(CH$_{7}$N$_{4}$)(N$_{2}$SO$_{2}$F$_{5}$) in P-1 was studied in ML-HSE06, where its predicted VBM–CBM gap equals 5.2 eV.
BaBiAgSe$_{3}$ in Cmcm was studied in ML-HSE06, where its predicted VBM–CBM gap equals 1.3 eV.
Pd5Pt5S18 in C2/m was studied in ML-HSE06, where its predicted VBM–CBM gap equals 0.7 eV.
CuZnTe$_{2}$ in I-42d was studied in ML-HSE06, where its predicted VBM–CBM gap equals 0.0 eV.
Lu2Cr3Se12 in P-1 was studied in ML-HSE06, where its predicted VBM–CBM gap equals 0.4 eV.
KSeCP in P2$_{1}$/c was studied in ML-HSE06, where its predicted VBM–CBM gap equals 3.5 eV.
Y2ZrNO in R-3m was studied in ML-HSE06, where its predicted VBM–CBM gap equals 0.0 eV.
HfZr$_{2}$TiBe$_{4}$O$_{12}$ in P1 was studied in ML-HSE06, where its predicted VBM–CBM gap equals 4.8 eV.
Li5Cd4Ga2VS12 in C2 was studied in ML-HSE06, where its predicted VBM–CBM gap equals 1.9 eV.
MgLaGaO$_{4}$ in R3m was studied in ML-DD-r²SCANH with spin-orbit coupling, where its predicted VBM–CBM gap equals 5.9 eV.
Within ML-HSE06, BaSr$_{3}$Si$_{4}$P$_{8}$O$_{32}$ in P-1 is found to have a predicted VBM–CBM gap of 7.6 eV.
Sr2Y2Sn2S in I4/mmm was studied in ML-HSE06+D3, where its predicted VBM–CBM gap equals 0.0 eV.